Estimated by a model fitted to DFT

At the ML-estimated HSE level, a Ti substitutional on Ga adjacent to a Ti substitutional on Ga in monoclinic Ga2O3 (remark: shallow levels aren't counted) shows a (+/0) level relative to the valence band maximum of 3.63 eV.